Surrogate-model predictions

Formula; Symmetry; System; Functional; Result
bulk 2H-MoS2; -; Si on Mo's site next to Ti on Mo's site; estimated HSE06; reaction energy gain for Si_Mo(0) + Ti_Mo(0) → Si_Mo–Ti_Mo(0) 0.22 eV
monoclinic ZrO2; -; I on the O sublattice and a single Si atom replacing Zr on neighbouring sites; ML-HSE06; complex binding energy with E_F at the conduction band's bottom 1.08 eV
wurtzite GaN; P63mc; substitutional La on the Ga site as a nearest neighbour of Mn at a site normally held by Ga; estimated HSE06; binding energy (positive if they attract) (Fermi level at the conduction band's bottom) 0.14 eV
HfSiO4; I41/amd; C interstitial beside a Mg atom occupying a Si site; ML-predicted HSE06; association energy for Mg_Si(-1) + C_i(+4) → Mg_Si–C_i(+3) 3.1 eV
zinc-blende SiGe; F-43m; C on Si's site next to interstitial vanadium (V, which isn't a vacancy), an ordered alloy; ML-predicted HSE; binding energy of the complex (isolated defects minus complex) for (C(Si)-vanadium(i)) (q = +2) formed from C(Si) (q = 0) + vanadium(i) (q = +2) 0.26 eV
HfZrO4; Pc; Hf substituting for O and the I_O substitutional defect side by side, an ordered alloy; surrogate HSE06; Fermi-level-dependent binding energy at the conduction band's bottom 0.89 eV
β-Si3N4; -; sulfur in place of one nitrogen atom paired with titanium on the silicon site; ML-estimated HSE06; Fermi-level-dependent binding energy at the conduction band's bottom -0.32 eV
polar orthorhombic HfO2; -; single S atom replacing O with La at a site normally held by Hf as its nearest neighbour; surrogate HSE06; stabilization energy of the pair in La_Hf(-1) + S_O(+2) → La_Hf–S_O(+1) 0.81 eV
α-Al2O3; -; nearest-neighbor pair of S on the O site and a Be_Al substitution; ML-estimated HSE06; energy released by the reaction Be_Al(+1) + S_O(+2) → Be_Al–S_O(+3) 3.36 eV
InGaZnO4; P2/m; Hf at a Ga site paired with Mn in place of one Zn atom, an ordered alloy; ML-HSE06; binding energy when E_F lies at the valence band's top -0.59 eV
diamond cubic Si; -; one F atom in an interstitial position and Ag substituting for Si side by side; ML-predicted HSE06; binding energy, neutral complex from neutral partners 1.47 eV
ZnTe (zinc telluride); -; Ni in an interstitial position complexed with vanadium in an interstitial position; ML-estimated HSE06 hybrid DFT; pairing energy (energy cost of separating the pair) for Ni_i^0 + vanadium_i^+1 → (Ni_i–vanadium_i)^+1 0.32 eV